crystal; space group; system; method; remark; result
Y5BiSe4; C2/m; (10-1) surface; ML-RPBE; -; RPBE adsorption energy of C 3.40 eV
BeZnO₂; P4₁2₁2; Clᵢ defect; an ML model of the study of a defect (r2SCAN, against HSE06's band edges); further charges may be stable; E_f(defect) at E_F = (E_V + E_C)/2 for the most favorable chemical potentials 5.08 eV
SnAgSiSe₄; I-4; (110) face; ML-r2SCAN+rVV10; -; workfunction 5.21 eV
Na₂GeS₃; C2/c; -; ML-r2SCAN meta-GGA; -; bulk modulus B 26.0 GPa
LaSrGe₃; I-42d; (101) face; ML-r2SCAN meta-GGA; -; workfunction 2.81 eV
P-6m2 GaSe(0001) on Fddd RuAl2(001), fit 2; -; -; ML-r2SCAN+rVV10 with HSE06 band edges; -; barrier height for holes going from GaSe to RuAl₂ -1.40 eV
B8H10Br4SrO6; P21/c; -; ML-HSE06 hybrid DFT; -; estimated VBM–CBM gap 6.00 eV
IrSn₂/Si(111) contact, with interfacial Ag; -; -; ML-r2SCAN with HSE06 band edges; this method failed a lab check; Schottky barrier height for electrons 0.68 eV